Predictions of a model fitted to DFT (not first-principles results).

ML-r2SCAN+rVV10 gives a-Al2O3-HfO2-TiO2 (23 mol% HfO2 and 13.1 mol% TiO2, balance Al2O3) (remark: a learned potential made the glass) a per-atom formation energy of -3.32 eV atom⁻¹. ML-r2SCAN meta-GGA predicts that Be3Bi/a-HfO2 (remark: a learned potential made the glass; this method failed a lab check) has an effective work function of 3.50 eV. ML-r2SCAN+U predicts that a (10-10) slab of LiMg2O2F (P-3m1, trigonal) (from the bulk band edges) has a valence band maximum below the vacuum level of 6.09 eV. ML-r2SCAN meta-GGA gives YScCr2Cu2Au2S8 (P2_1, monoclinic) an effective hole mass of 1.57 m_0. ML-HSE06 hybrid DFT gives vanadium substituting for silicon in RaSiF6 (R-3m, rhombohedral) (remark: further charges may be stable) an acceptor level (0/1-) above Ev of 5.05 eV. ML-r2SCAN meta-GGA predicts that the titanium tin oxide TiSn3O8 (Pmn2_1, orthorhombic) has an optical dielectric constant calculated with r2SCAN of 4.62. ML-r2SCAN meta-GGA gives an isolated Ir solute atom in Ta (Im-3m, cubic) an E_sol relative to the pure solute element of -1.91 eV. ML-r2SCAN with HSE06 band edges gives an interstitial hydrogen atom (H_i) in Sr(SCN)2 (C2/c, monoclinic) (remark: further charges may be stable) a donor level (1+/0) above Ev of 2.36 eV. ML-r2SCAN meta-GGA predicts that the zinc platinum chromium oxide Zn7PtCr8O32 (P1, triclinic) has a bulk modulus B of 52 GPa. ML-r2SCAN+U gives Y2Mn3Sb3O14 (C2/m, monoclinic) a heat of formation of -2.39 eV atom⁻¹. ML-r2SCAN+rVV10 predicts that RuAl(110) on YAlO3(100) (orthorhombic perovskite structure) (remark: this method failed a lab check) has a work of interfacial separation per unit area of 1.56 J/m². ML-r2SCAN+rVV10 gives Ba2SnSe2S2 (Ama2, orthorhombic) (temperature: 300 K) a κL (isotopically pure) of 0.97 W/m·K. ML-r2SCAN meta-GGA gives the strontium palladium platinum oxide SrPdPt2O6 (Cmmm, orthorhombic) (remark: without LO-TO splitting) a maximum zone-center phonon frequency (no LO-TO splitting) of 691 cm-1. ML-HSE06 hybrid DFT gives Pb2Mo(PO4)(P2O7) (P2_1/c, monoclinic) an ε_inf of 3.35. ML-r2SCAN and HSE06 predicts that La3MnInSe7 (P63) has a static k value of 18.7. ML-HSE06 + SOC gives In0.75Ga0.25As0.4375P0.5625/GaAs0.6875Sb0.3125 on InAs0.5P0.5(001) (remark: this method failed a lab check) a valence band offset ΔEv (positive if lower in GaAs0.6875Sb0.3125) of -0.51 eV.